Estimated by a model fitted to DFT

surrogate HSE run on 2H-WS2 (P63/mmc), Mg on W's site next to interstitial N finished: pairing energy ((Mg_W-N_i)^{•} formed from Mg_W^{×} + N_i^{•}, energy released on pairing) = 1.41 eV
surrogate HSE run on 2H-WSe2 (P63/mmc), Hf on W's site next to N on Se's site finished: pairing energy ((Hf_W-N_Se)′ formed from Hf_W′ + N_Se^{×}, energy released on pairing) = 0.54 eV
ML-estimated HSE run on 4H-SiC (P63mc), Au on C's site next to interstitial Li finished: pairing energy ((Au_C-Li_i)^{••} formed from Au_C^{•} + Li_i^{•}, energy released on pairing) = 0.34 eV
ML-predicted HSE run on α-Al2O3 (R-3c, no. 167), Na_i–Ga_O pair finished: pairing energy (neutral pair from neutral constituents, energy released on pairing) = 4.8 eV
ML-estimated HSE run on baddeleyite-type HfO2, H_i–Sn_Hf pair finished: pairing energy (neutral pair from neutral constituents, energy released on pairing) = 1.13 eV
estimated HSE run on rutile SnO2 (P42/mnm, no. 136), Va_O–W_Sn pair finished: pairing energy (neutral pair from neutral constituents, energy released on pairing) = 0.54 eV
estimated HSE run on β-Ga2O3 (C2/m), Ba on Ga's site next to Ca on Ga's site finished: pairing energy ((Ba_Ga-Ca_Ga)^{×} formed from Ba_Ga^{•} + Ca_Ga′, energy released on pairing) = 0.88 eV
ML-estimated HSE run on rutile TiO2 (P42/mnm, no. 136), Mn_i–Al_Ti pair finished: pairing energy ((Al_Ti-Mn_i)^{•} formed from Al_Ti′ + Mn_i^{••}, energy released on pairing) = 0.45 eV
estimated HSE run on AlN, Nb_Al–Ba_Al pair finished: pairing energy (Fermi level at the valence band maximum, energy released on pairing) = -0.5 eV
ML-predicted HSE run on α-SnO (P4/nmm, no. 129), Va_Sn–Sr_Sn pair finished: pairing energy ((Sr_Sn-Va_Sn)′′ formed from Sr_Sn^{×} + Va_Sn′′, energy released on pairing) = 0.39 eV
ML-predicted HSE run on Ge, Cr_i–Va_Ge pair finished: pairing energy (Fermi level in the middle of the gap, energy released on pairing) = 2.52 eV
ML-HSE run on GaP, Sr_Ga–Mg_Ga pair finished: pairing energy (Fermi level in the middle of the gap, energy released on pairing) = -0.33 eV
ML-predicted HSE run on CaF2 (Fm-3m), W on Ca's site next to interstitial Ni finished: pairing energy (neutral pair from neutral constituents, energy released on pairing) = 1.14 eV
ML-HSE run on hafnon (HfSiO4), S_O–Nb_Hf pair finished: pairing energy (Fermi level at the conduction band minimum, energy released on pairing) = 0.48 eV
ML-predicted HSE run on monoclinic ZrO2 (P21/c, no. 14), Sr_Zr–In_Zr pair finished: pairing energy ((In_Zr-Sr_Zr)^{×} formed from In_Zr^{×} + Sr_Zr^{×}, energy released on pairing) = 0.85 eV
ML-predicted HSE run on GaN, B_Ga–As_Ga pair finished: pairing energy (Fermi level in the middle of the gap, energy released on pairing) = 0.21 eV
ML-predicted HSE run on 2H-MoS2 (P63/mmc, no. 194), C_i–In_Mo pair finished: pairing energy (neutral pair from neutral constituents, energy released on pairing) = 2.64 eV
surrogate HSE run on InGaZnO4 (P2/m), B on Ga's site next to Sc on Ga's site, an ordered alloy finished: pairing energy ((B_Ga-Sc_Ga)^{×} formed from B_Ga^{×} + Sc_Ga^{×}, energy released on pairing) = 0.19 eV
ML-HSE run on β-Si3N4 (P63/m), K on Si's site next to S on N's site finished: pairing energy ((K_Si-S_N)^{•} formed from K_Si^{×} + S_N^{•}, energy released on pairing) = 1.75 eV
surrogate HSE run on rhombohedral AlLaO3, Sc_La–Cd_Al pair finished: pairing energy (Fermi level in the middle of the gap, energy released on pairing) = 0.25 eV
ML-HSE run on monoclinic ordered Hf0.5Zr0.5O2 (Pc, no. 7), Si_Hf–Li_Zr pair, an ordered alloy finished: pairing energy ((Li_Zr-Si_Hf)^{×} formed from Li_Zr^{×} + Si_Hf^{×}, energy released on pairing) = 1.2 eV
ML-predicted HSE run on cubic BN, Ta_B–Sc_B pair finished: pairing energy ((Sc_B-Ta_B)^{•} formed from Sc_B^{×} + Ta_B^{•}, energy released on pairing) = 0.5 eV
surrogate HSE run on Si2N2O (Cmc21), La on Si's site next to Y on Si's site finished: pairing energy ((La_Si-Y_Si)′′ formed from La_Si′ + Y_Si′, energy released on pairing) = -0.37 eV
estimated HSE run on rutile GeO2 (P42/mnm, no. 136), Ni_i–Y_Ge pair finished: pairing energy (Fermi level in the middle of the gap, energy released on pairing) = 1.13 eV